Surrogate-model predictions

At the surrogate r²SCAN+rVV10 level, P42/mnm RuO2(100) on Pnma SrTa2O6(001) (remark: this method failed a lab check: work of separation) shows a work per unit area to separate the interface into two free surfaces of 1.1 J/m2.
At the surrogate r²SCAN+rVV10 level, cubic GaSb(110) on top of orthorhombic MgTe2O5(001) shows a work per unit area to separate the interface into two free surfaces of 0.3 J/m2.